formula, theory, remark, Schottky barrier Φ_n [eV]
Im-3m W(100) on P-3m1 La2O3(01-11), ML-r2SCAN+rVV10 with HSE06 band edges, this method failed a lab check, 1.3
trigonal MgO₂H₂ (0001) contacted by tetragonal Hf₂Ge (211), ML-r2SCAN+rVV10 with HSE06 band edges, this method failed a lab check, 2.1
trigonal GeO₂ (101̄1) contacted by FeSi-type PdGa (110), ML-r2SCAN+rVV10 with HSE06 band edges, this method failed a lab check, 1.3
rhombohedral RbNdO₂ (0001) contacted by face-centered cubic Al (110), ML-r2SCAN+rVV10 with HSE06 band edges, this method failed a lab check; 4f levels left out, 4.1
"Fd-3m LaPt2(111) on Pnnm InS(100), fit 3", ML-r2SCAN+rVV10 with HSE06 band edges, this method failed a lab check, 0.2
rhombohedral ZnCO₃ (101̄4) contacted by cubic SrMg (111), ML-r2SCAN+rVV10 with HSE06 band edges, this method failed a lab check, 1.3
tetragonal AgGaSe₂ (110) contacted by hexagonal MgB₂ (0001), ML-r2SCAN+rVV10 with HSE06 band edges, this method failed a lab check, 0.0
ZrW₂O₈ (201̄) [C2/c] contacted by α-Ga (001), ML-r2SCAN+rVV10 with HSE06 band edges, this method failed a lab check, 0.5